Approximate values from a learned model (not simulated directly).

Compound; Theory; Remark; Electron barrier from the first layer into the second [eV]
junction between InGaAs (In fraction 0.5) and Al0.25Ga0.75As0.8125Sb0.1875 on GaAs(001); ML-HSE06 with spin–orbit coupling; this method failed a lab check; 0.6